formula	symmetry	case	theory	remark	result
Be3ZnSe4	P-43m	-	ML-r2SCAN meta-GGA	-	mean linear thermal expansion at 300 K 7.9 ppm/K
Au3Bi4Ba	Pbam	-	ML-r2SCAN meta-GGA	-	mean linear thermal expansion at 300 K 18.7 ppm/K
PbHf0.75Ti0.25O3/Sr0.5Pb0.5SnO3 on AgNbO3(001)	-	-	an ML model of a dielectric-dependent hybrid + spin-orbit coupling	this method failed a lab check	electron barrier from the first layer into the second -0.11 eV
Co6GeO8	P4332	(100) surface plane	ML-r2SCAN meta-GGA	-	ionization potential 4.43 eV
ZnCu2GeTe3S	Cm	-	ML-HSE06 hybrid DFT	-	predicted band gap 0.47 eV
ZrCu4Sb3Pt6Rh2	Cmcm	-	ML-r2SCAN meta-GGA	-	bulk modulus 181 GPa
Zr5KP6	P-6m2	-	ML-DFT (PBEsol)	-	bulk modulus 89 GPa
CdTlBr3	P63/mmc	interstitial Cd (Cd_i)	ML-HSE06 hybrid DFT	further charges may be stable	transition level above valence band (+1/0) 2.39 eV
FeSi(100) covered by InGaP2(100) [zincblende (110)]	-	-	ML-r2SCAN+rVV10	this method failed a lab check	work of separation 1.99 J/m²
YLaO3	Ibca	-	ML-HSE06 hybrid DFT	-	static dielectric constant 15.7
YPb2I	R-3m	H at an interstitial site (H_i)	an ML model of the study of a defect (r2SCAN+rVV10, against HSE06's band edges)	further charges may be stable	defect's formation energy in mid-gap, under the growth that favours it 0.89 eV
HgCdS (50% Hg)/GaAsSb (81.25% Sb) heterojunction, coherently strained to (001)-oriented InP	-	-	ML-HSE06 + spin-orbit coupling	this method failed a lab check	electron barrier from the first layer into the second 1.00 eV